Estimates from a network trained on simulations for known or invented materials (not calculations)

ML-DFT-r2SCAN predicts that the interface between crystalline WZn and amorphous Al$_{2}$O$_{3}$ (remark: a learned potential made the glass) has a unrelaxed work of separation of 2.1 J/m².

ML-r2SCAN with HSE06 band edges predicts that Si(001) contacted by Ti$_{2}$Ga, with interfacial H (remark: this method failed a lab check) has an electron barrier of 0.3 eV.

ML-r2SCAN with HSE06 band edges predicts that InGaAs$_{2}$(001) contacted by CuSe$_{2}$ (remark: this method failed a lab check) has an electron barrier of 0.0 eV.

an ML model of a dielectric-dependent hybrid with spin–orbit coupling gives AgTaO3/BiScO3 on CaHfO3(001) (remark: this method failed a lab check) an electron barrier from the first layer into the second of 0.5 eV.

ML-r2SCAN+rVV10 with HSE06 band edges gives Pnma Sr3GeO(010) on R-3m BaTiF6(10-10) a valence offset (film less substrate) of 6.1 eV.

ML-DFT-r2SCAN predicts that V6PSe3S2 [C2/m] has a bulk modulus of 89 GPa.

ML-DFT-r2SCAN predicts that Ca2Pt3CuSb4 [P-4m2] has a formation energy of -0.7 eV/atom.

ML-HSE06 with spin–orbit coupling gives In0.3125Ga0.6875P/In0.625Ga0.375As0.75P0.25 on GaSb(001) (remark: this method failed a lab check) an electron barrier from the first layer into the second of -0.3 eV.

ML-r2SCAN with HSE06's shift gives amorphous Si39Se42As19 (remark: a learned potential made the glass; this method failed a lab check) a predicted Tauc gap of 2.0 eV.

ML-r2SCAN+rVV10 with HSE06 band edges predicts that the Sn(100)/LiYF$_{4}$(112) interface has an electron barrier of 4.0 eV.

ML-DFT-r2SCAN predicts that the neutral N vacancy in rhombohedral Sc$_{5}$CN$_{4}$ [R-3m, No. 166] (in the nitrogen-rich limit) has a formation energy of 2.6 eV.

ML-r2SCAN+rVV10 gives amorphous Ga$_{17}$Sn$_{15.2}$Zr$_{4}$O$_{63.8}$ (remark: a learned potential made the glass) a density of 5.9 g/cm³.

ML-DFT-r2SCAN gives tetragonal NiPtGe$_{2}$ [P4mm, No. 99] a bulk modulus of 155 GPa.

ML-DFT-r2SCAN gives Pt31HfS32 [Imm2] a plasma frequency of 1.2 eV.

ML-RPBE predicts that a (011) slab of triclinic NiMg [P-1, No. 2] has a work function of 3.6 eV.

ML-DFT-r2SCAN gives monoclinic LaSc$_{3}$Se$_{6}$ [P2$_{1}$/m, No. 11] a bulk modulus of 66 GPa.

ML-DFT-r2SCAN predicts that FeGaB glass (atomic ratio Fe:Ga:B = 67:15:18) (remark: a learned potential made the glass) has a density of 7.4 g/cm³.

ML-r2SCAN+U gives triclinic Na$_{2}$ZnSi$_{4}$O$_{10}$ [P-1, No. 2] a bulk modulus of 50 GPa.

ML-r2SCAN+rVV10 predicts that monoclinic KNaCu$_{6}$S$_{4}$ [C2/c, No. 15] (remark: without LO-TO splitting) has a highest zone-center phonon frequency of 369 cm-1.

ML-DFT-r2SCAN predicts that Zn6Cr4RuPt24W3 [Fmm2] has a plasma frequency of 2.4 eV.

ML-r2SCAN with hybrid band edges predicts that amorphous La$_{0.6}$Ta$_{0.4}$O$_{1.9}$ on top of GaAs (remark: a learned potential made the glass; this method failed a lab check) has an electron barrier of 2.0 eV.

ML-DFT-r2SCAN gives monoclinic CaMgRh$_{2}$O$_{5}$ [C2/m, No. 12] a static dielectric constant of 14.

ML-DFT-r2SCAN gives monoclinic NiInF$_{5}$ [C2/c, No. 15] (remark: without LO-TO splitting) a highest zone-center phonon frequency of 596 cm-1.

ML-DFT-r2SCAN predicts that amorphous Si–Sc–O–N (29 at.% Si, 6.8 at.% Sc, 56.5 at.% O and 7.7 at.% N) (remark: a learned potential made the glass) has a formation energy of -2.8 eV/atom.